Estimates for ideal, clean interfaces

Crystal & Functional & Remark & W$_{sep}$ [J m⁻²] \\
\hline
NiAl(110) deposited on Li$_{2}$CO$_{3}$(001) (zabuyelite type) & ML-estimated r2SCAN+rVV10 & this method failed a lab check: a work of adhesion's change between two substrates & 0.39 \\
monoclinic CoGe(001)/trigonal PtSe$_{2}$(0001) interface & ML-estimated r2SCAN+rVV10 & - & 1.44 \\
hexagonal MnSb(10$\bar{1}$1)/rhombohedral RbHoO$_{2}$(0001) interface & ML-estimated r2SCAN+rVV10 & this method failed a lab check: work of separation & 0.51 \\
fcc Pt(110)/TaN(10$\bar{1}$0) (P$\bar{6}$m2) interface & ML-estimated r2SCAN+rVV10 & - & 3.01 \\